These calculated values have been blurred a little, so none is exact

compound  symmetry  system  functional  remark  result
Ge  Fd-3m  W interstitial [0], diamond-cubic  approximate HSE06  At the highest saddle the closed shell isn't the lowest electronic state; If the spin changes on the way, to 2 unpaired electrons, the barrier in r2SCAN in the smaller cell could be as low as 0.76 eV; If the spin changes on the way, to 4 unpaired electrons, the barrier in r2SCAN in the smaller cell could be as low as 0.84 eV  migration barrier (in all three dimensions) 1.28 eV
BN  F-43m  diffusing Cu interstitials in the +1 charge state, zinc-blende  approximate r2SCAN  -  migration barrier (in all three dimensions) 1.09 eV
C  Fd-3m  B(C) diffusing via V(C) carrying total charge -1, diamond-cubic, unpaired electrons: 2  approximate r2SCAN  -  hopping barrier for long-range diffusion (in all three dimensions) 4.14 eV